| formula | space group | method | result |
|---|---|---|---|
| tetragonal germanium dioxide (110)/orthorhombic BaSiN₂(010) interface | - | ML-r2SCAN+rVV10 with HSE06 band edges | valence band step from BaSiN₂ to GeO₂ -3.29 eV |
| ScInCl₆ | C2 | ML-r2SCAN | bulk elastic modulus 11.3 GPa |